Estimates for ideal, clean interfaces

| Crystal | Theory | Remark | Work of separation W_sep [J/m²] |
|---|---|---|---|
| Ba2CaWO6(112) [I4/m] on a CuInSe2(110) [I-42d] substrate | ML-estimated r²SCAN+rVV10 | - | 0.77 |
| YP(100) [Fm-3m] on a Li(110) [Im-3m] substrate | ML-estimated r²SCAN+rVV10 | - | 1.11 |
| Pd(110) [Fm-3m] on a Th2N2Te(101) [I4/mmm] substrate | ML-estimated r²SCAN+rVV10 | this method failed a lab check: work of separation | 2.33 |
| Pnma Pt2Ge3(201) on I41md NbP(001) | ML-estimated r²SCAN+rVV10 | - | 3.78 |